Crystal, Symmetry, Functional, Predicted electronic band gap [eV]
RbPF6, Fm-3m, ML-hybrid DFT (HSE06), 9.4
AlFe₄, "I4/m, #87", ML-HSE06 with spin-orbit coupling, 0.0